# Surrogate-model predictions for known or invented materials

Q: What does ML-r²SCAN with HSE06 band edges give for C on the P site in GaP in P63mc (in the growth that favours it most) (remark: further charges may be stable)?
A: The formation energy with the Fermi level at midgap is 1.1 eV.

Q: What does ML-r²SCAN and r²SCAN+rVV10 give for CsCu3S2 in P-3m1?
A: The clamped-ion dielectric permittivity ε(∞) is 4.9.

Q: What does ML-r2SCAN meta-GGA give for Y2Mg2Zr3Sn3Au12 in Pmmm?
A: The intraband plasma frequency is 3.9 eV.

Task: estimate the ML-r2SCAN meta-GGA result for RhPdZn in P-62m.
Answer: K_0 187 GPa

Q: What does ML-HSE06 hybrid DFT give for LiPuTi2MoO8 in P-1 (remark: without LO-TO splitting)?
A: The ω_max(Γ) is 753 1/cm.

Q: What does ML-r²SCAN+D3 give for Ge32Si12S35Se21 glass (remark: a learned potential made the glass)?
A: The formation energy is -0.3 eV atom⁻¹.

Q: What does ML-HSE06 hybrid DFT give for F on Te's site in BaYCuTe3 in Cmcm (remark: further charges may be stable)?
A: The (+/0) defect level above the top of the valence band is 1.2 eV.

Q: What does ML-r²SCAN+rVV10 give for monolayer MoSi2N4 on Td-MoTe2?
A: The unrelaxed work of separation W_sep is 0.3 J m-2.

Q: What does ML-r²SCAN+rVV10 give for Bi2Al4O9(001) (Pbam) covered by RbAu(110) (Pm-3m), fit 2 (remark: this method failed a lab check)?
A: The ideal work of separation (W_sep) is 0.7 J m-2.

Q: What does ML-HSE06 hybrid DFT give for NiSb2 in C2/m?
A: The estimated bandgap is 0.0 eV.

Q: What does an ML model of the study of a defect (r²SCAN+rVV10, against HSE06's band edges) give for N on the S site in Y(SH)2Cl in P21/m (remark: further charges may be stable)?
A: The defect formation energy at mid-gap under the most favorable growth conditions is 2.5 eV.

Task: estimate the ML-r2SCAN meta-GGA result for Zr2N2S(10-10) surface in P-3m1.
Answer: surface energy σ 1.4 J m-2

Task: estimate the ML-r²SCAN+U result for PrCuO3 in Imma (remark: without LO-TO splitting).
Answer: ω_max(Γ) 620 1/cm

Task: estimate the ML-HSE06 hybrid DFT result for Ba5Al2Si2N8 in Pbcn.
Answer: estimated bandgap 3.0 eV

Q: What does ML-r2SCAN meta-GGA give for amorphous Co49Al51 (remark: a learned potential made the glass)?
A: The formation energy is -0.2 eV atom⁻¹.

Q: What does ML-r²SCAN+rVV10 give for Zr(0001)/Ti-terminated tetragonal perovskite-type PbTiO3(100) (remark: this method failed a lab check)?
A: The separation work is 2.9 J m-2.